{"formula": "amorphous B57Al43 oxynitride with 37% N", "xc": "ML-r2SCAN+rVV10", "remark": "a learned potential made the glass", "Young's modulus [GPa]": 120}
{"formula": "KDyO2", "sg": "R-3m", "case": "interstitial K", "xc": "ML-HSE06", "remark": "further charges may be stable; 4f levels left out", "transition level above valence band (+1/0) [eV]": 5.5}
{"formula": "tetragonal CuInS₂ (110) covered by cubic LiCl (100)", "xc": "ML-r2SCAN+rVV10 with HSE06 band edges", "valence offset (film less substrate) [eV]": -2.9}
{"formula": "stack with a mixed oxide of actinium (75%) and thulium (25%) between amorphous SiO₂ and amorphous HfO₂", "xc": "ML-r2SCAN", "remark": "a learned potential made the glass; this method failed a lab check; the HfO2 is largely crystalline", "threshold shift [V]": -0.52}
{"formula": "NiTa on amorphous Al2O3", "xc": "ML-r2SCAN", "remark": "a learned potential made the glass; this method failed a lab check", "effective work function [eV]": 4.0}
{"formula": "glassy Ta₄₂Si₇Se₅₁ (at.%)", "xc": "ML-r2SCAN with HSE06's shift", "remark": "a learned potential made the glass; this method failed a lab check", "predicted Tauc gap [eV]": 2.2}
{"formula": "PdPt₃Ru₃Sn(101̄) surface", "sg": "No. 6", "xc": "ML-r2SCAN", "work function [eV]": 4.9}
{"formula": "AuClGe₃H₅N", "sg": "No. 11", "xc": "ML-HSE06", "predicted band gap [eV]": 1.9}
{"formula": "Sb (0001)/monolayer WS₂ junction", "xc": "ML-r2SCAN+rVV10 with HSE06 band edges", "remark": "this method failed a lab check", "electron barrier [eV]": 0.4}
{"formula": "glassy SiO₂–Y₂O₃ (96.4 mol% SiO₂, 3.6 mol% Y₂O₃)", "xc": "ML-r2SCAN", "remark": "a learned potential made the glass", "formation energy [eV/atom]": -3.0}
{"formula": "glassy Ta₂O₅–SiO₂–Al₂O₃–Sc₂O₃ (34.7 mol% Ta₂O₅, 38.7 mol% SiO₂, 15.3 mol% Al₂O₃, 11.3 mol% Sc₂O₃)", "xc": "an ML model of a learned potential", "density [g/cm³]": 4.9}
{"formula": "glassy Si₀.₆₄B₀.₂₈Mg₀.₀₈O₀.₇₁N₀.₇₁", "xc": "ML-r2SCAN+rVV10", "remark": "a learned potential made the glass", "Young's modulus [GPa]": 131}
{"formula": "hexagonal TaB₂ (101̄2)/monoclinic CuNbO₃ (110)", "xc": "ML-r2SCAN+rVV10 with HSE06 band edges", "remark": "this method failed a lab check", "electron barrier [eV]": 0.5}
{"formula": "GaN (101̄0)–LaGe interface", "xc": "ML-r2SCAN with HSE06 band edges", "remark": "this method failed a lab check", "electron barrier [eV]": 0.9}
{"formula": "Au₂PSbSr₄", "sg": "No. 38", "xc": "ML-r2SCAN+rVV10", "hole mass [m_e]": 0.5}
{"formula": "HfTiV2Cr2Sn8", "sg": "Cm", "xc": "ML-r2SCAN", "bulk modulus [GPa]": 78}
{"formula": "Cs12AlGa3P8", "sg": "P-3", "xc": "ML-r2SCAN+rVV10", "mean electron effective mass [m_e]": 0.6}
{"formula": "Ca₂CoCrLa₄O₁₂(101̄) surface", "sg": "No. 8", "xc": "ML-r2SCAN+U", "surface energy [J/m2]": 1.0}
{"formula": "AlO₄P", "sg": "No. 152", "case": "Hᵢ, at the chemical potential limit most favorable to the defect", "xc": "ML-r2SCAN with HSE06 band edges", "remark": "further charges may be stable", "formation energy with Fermi level in mid gap [eV]": 2.0}
{"formula": "RbAsB2O6", "sg": "Cc", "xc": "ML-r2SCAN", "hole mass [m_e]": 10}
{"formula": "OPbSrTe", "sg": "No. 62", "xc": "ML-r2SCAN+rVV10", "bulk modulus [GPa]": 36}
{"formula": "Au (111) coating on TaB (101)", "xc": "ML-r2SCAN+rVV10", "remark": "this method failed a lab check", "work of separation [J/m²]": 3.0}
{"formula": "CaTiO₃/YIn₀.₇₅Al₀.₂₅O₃ heterojunction on KTaO₃(001)", "xc": "an ML model of a dielectric-dependent hybrid with spin–orbit coupling", "remark": "this method failed a lab check", "hole barrier from the first layer into the second [eV]": 0.1}
{"formula": "Na4SnP6O18", "sg": "P1", "case": "at 300 K", "xc": "ML-r2SCAN", "isotopically pure lattice thermal conductivity [W/(m K)]": 0.9}
{"formula": "P4/nmm SmSF(001) on P63mc InN(11-20)", "xc": "ML-r2SCAN+rVV10 with HSE06 band edges", "remark": "4f levels left out", "valence offset (film less substrate) [eV]": -0.2}
{"formula": "glassy TeO₂–Al₂O₃ (84.4 mol% TeO₂, 15.6 mol% Al₂O₃)", "xc": "an ML model of a learned potential", "density [g/cm³]": 4.3}
{"formula": "Sr5As2S2", "sg": "P-4m2", "xc": "ML-r2SCAN and HSE06", "static dielectric constant": 14}
{"formula": "S₄Sc₂Sr", "sg": "No. 11", "case": "N_{S}, at the chemical potential limit most favorable to the defect", "xc": "ML-r2SCAN+rVV10 with HSE06 band edges", "remark": "further charges may be stable", "formation energy with Fermi level in mid gap [eV]": 1.7}
{"formula": "Ac₂Se₄Sn", "sg": "No. 227", "case": "V_{Ac}", "xc": "ML-r2SCAN+rVV10 with HSE06 band edges", "remark": "further charges may be stable", "transition level above valence band (0/-1) [eV]": 0.3}
{"formula": "Ni6IrZn3", "sg": "P21/m", "xc": "ML-r2SCAN+rVV10", "predicted band gap [eV]": 0.0}
{"formula": "CaNi₂O₈V₂", "sg": "No. 148", "xc": "ML-r2SCAN+U", "shear modulus [GPa]": 46}
{"formula": "Au3ScO6", "sg": "P-1", "case": "Cl on O's site", "xc": "ML-HSE06", "remark": "further charges may be stable", "transition level above valence band (+1/0) [eV]": 1.7}